At the ML-r²SCAN level, GaLuSrS3 (space group Cmcm) shows a cohesive energy of 4.81 eV/atom. At the ML-r2SCAN+rVV10 level, CaNa2Ge2Te4 (space group R-3m) shows a cohesive energy of 3.29 eV/atom. According to ML-r2SCAN+rVV10, InAg3Br8 (space group C2/m) has a cohesive energy of 2.55 eV/atom. According to ML-r²SCAN, AlScSiO5 (space group C2/c) has a cohesive energy of 6.63 eV/atom. According to ML-r²SCAN, WRh2Ir2Sn2Cu2Zr2 (space group P4mm) has a cohesive energy of 5.81 eV/atom. At the ML-r²SCAN level, SnCdO3 (space group Pccn) shows a cohesive energy of 4.19 eV/atom. According to ML-r²SCAN, Ga3PtCa3Ge2 (space group P-62m) has a cohesive energy of 3.89 eV/atom. At the ML-r²SCAN level, Sn15Pt16FeAu32 (space group Fmm2) shows a cohesive energy of 4.14 eV/atom. At the ML-r²SCAN level, VCd28Ag3Se32 (space group P-42m) shows a cohesive energy of 2.62 eV/atom. According to ML-r²SCAN, Al4AgRh3Ba2 (space group P-4m2) has a cohesive energy of 4.32 eV/atom. At the ML-r²SCAN level, Y2InN3 (space group P-3m1) shows a cohesive energy of 5.42 eV/atom. At the ML-r²SCAN level, La2CuZn3Al4 (space group P-4m2) shows a cohesive energy of 3.51 eV/atom. According to ML-r2SCAN+rVV10, C17H12Cl2N4O2S (space group P-1) has a cohesive energy of 5.06 eV/atom. According to ML-r²SCAN, Co7Al3B2 (space group R-3m) has a cohesive energy of 4.93 eV/atom. At the ML-r²SCAN level, ZrTa (space group P-6m2) shows a cohesive energy of 6.73 eV/atom. According to ML-r²SCAN, GaSCl (space group P-3m1) has a cohesive energy of 3.41 eV/atom. At the ML-r²SCAN level, Ga3Al18MnHf15 (space group P4/mmm) shows a cohesive energy of 5.14 eV/atom. At the ML-r²SCAN level, SrVRuSn2 (space group I-4m2) shows a cohesive energy of 4.15 eV/atom. According to ML-r²SCAN, Fe9RuV2 (space group P4/mmm) has a cohesive energy of 4.84 eV/atom. At the ML-r²SCAN level, SnCu2O4 (space group Cmmm) shows a cohesive energy of 4.29 eV/atom. At the ML-r²SCAN level, ZrB (space group I41/amd) shows a cohesive energy of 6.69 eV/atom. According to ML-r2SCAN+rVV10, CuSbF (space group P21/m) has a cohesive energy of 3.57 eV/atom. At the ML-r²SCAN level, Mg2Ni (space group I4/mmm) shows a cohesive energy of 2.73 eV/atom. At the ML-r²SCAN level, HfSr3O5 (space group C2) shows a cohesive energy of 6.17 eV/atom. At the ML-r2SCAN+rVV10 level, Rb2La4O7 (space group P-31m) shows a cohesive energy of 6.11 eV/atom. At the ML-r²SCAN level, Pd6Ni5Sb (space group Immm) shows a cohesive energy of 4.28 eV/atom. According to ML-r²SCAN, GdCuCsF6 (space group Imma) has a cohesive energy of 4.77 eV/atom. At the ML-r²SCAN level, Y17Zn3B3W4O3 (space group I4/mmm) shows a cohesive energy of 5.16 eV/atom. According to ML-r²SCAN, ordered Hf2.5Ti0.5InSe (space group I4/mmm) has a cohesive energy of 5.25 eV/atom. According to ML-r²SCAN, L12 Co3Pd has a cohesive energy of 4.49 eV/atom. According to ML-r²SCAN, VLa3ZnO8 (space group Cmcm) has a cohesive energy of 6.35 eV/atom. At the ML-r2SCAN+rVV10 level, Ba9At4I2O6 (space group C2/m) shows a cohesive energy of 4.74 eV/atom.